# Learned estimates of DFT results for materials that may not exist (not simulated directly)

Formula  Method  Remark  Hole barrier from the first layer into the second [eV]
In0.4375Ga0.5625As0.625P0.375/In0.25Al0.75As0.9375P0.0625 interface, strained to GaAs (001)  ML-HSE06 with spin–orbit coupling  this method failed a lab check  0.3